formula, method, remark, unrelaxed work of separation [J/m^2]
Ag3Zr electrode on amorphous ZrO2, ML-r2SCAN, a learned potential made the glass, 1.70
crystalline Ti3CoN4 electrode on amorphous Al2O3, ML-r2SCAN, a learned potential made the glass, 1.23
PtSi3 electrode on amorphous Al2O3, ML-r2SCAN, a learned potential made the glass, 1.83
"IrTc electrode on amorphous Al2O3, interfacial oxygen 4.5 nm⁻²", ML-r2SCAN, a learned potential made the glass, 1.90
largely disordered Pb3Ir on amorphous Al2O3, ML-r2SCAN, a learned potential made the glass, 0.34
IrTl electrode on amorphous Al2O3, ML-r2SCAN, a learned potential made the glass, 0.33
crystalline Nb3ZrN4 electrode on amorphous ZrO2, ML-r2SCAN, a learned potential made the glass, 2.32
ScTa on amorphous HfO2, ML-r2SCAN, a learned potential made the glass, 3.89
crystalline TaZr electrode on amorphous Al2O3, ML-r2SCAN, a learned potential made the glass, 3.73
"crystalline Tc3YN4 electrode on amorphous ZrO2, interfacial oxygen 4.5 nm⁻²", ML-r2SCAN, a learned potential made the glass, 4.08
Ta3V electrode on amorphous HfSiO4, ML-r2SCAN, a learned potential made the glass, 2.37
crystalline C3Ta on amorphous Al2O3, ML-r2SCAN, a learned potential made the glass, 1.13
largely disordered MoTl electrode on amorphous ZrO2, ML-r2SCAN, a learned potential made the glass, 0.95
Ru3Ta electrode on amorphous HfO2, ML-r2SCAN, a learned potential made the glass, 2.42
AuPd on amorphous ZrO2, ML-r2SCAN, a learned potential made the glass, 0.85
Ir3Sb on amorphous Al2O3, ML-r2SCAN, a learned potential made the glass, 0.44
largely disordered Al3Pt electrode on amorphous HfO2, ML-r2SCAN, a learned potential made the glass, 2.45
AuLa electrode on amorphous HfSiO4, ML-r2SCAN, a learned potential made the glass, 2.05
largely disordered Y3Ru electrode on amorphous HfO2, ML-r2SCAN, a learned potential made the glass, 4.06
Co3Ir electrode on amorphous HfO2, ML-r2SCAN, a learned potential made the glass, 2.16
IrSn electrode on amorphous Al2O3, ML-r2SCAN, a learned potential made the glass, 0.52
Pb3Ir electrode on amorphous HfSiO4, ML-r2SCAN, a learned potential made the glass, 0.19
largely disordered Be3Pt electrode on amorphous ZrO2, ML-r2SCAN, a learned potential made the glass, 3.51
largely disordered NiTa electrode on amorphous HfO2, ML-r2SCAN, a learned potential made the glass, 3.52
crystalline NbVN2 electrode on amorphous ZrO2, ML-r2SCAN, a learned potential made the glass, 2.13
Zn3Hf on amorphous Al2O3, ML-r2SCAN, a learned potential made the glass, 1.17
MoNi on amorphous Al2O3, ML-r2SCAN, a learned potential made the glass, 1.79
crystalline AgIr electrode on amorphous Al2O3, ML-r2SCAN, a learned potential made the glass, 0.96
Zr3Be electrode on amorphous ZrO2, ML-r2SCAN, a learned potential made the glass, 4.14
crystalline TcW electrode on amorphous ZrO2, ML-r2SCAN, a learned potential made the glass, 2.93
BaCd on amorphous ZrO2, ML-r2SCAN, a learned potential made the glass, 2.38
crystalline RhTi electrode on amorphous ZrO2, ML-r2SCAN, a learned potential made the glass, 4.04